Estimated by a model fitted to DFT

Fm-3m LaTe(100) on Fm-3m VN(100) by ML-r²SCAN+rVV10 → separation work 1.29 J m⁻²
P6₃/mmc NiAs(101̄1) deposited on Fm3̄m Ni(100) by ML-r²SCAN+rVV10 → separation work 3.59 J m⁻²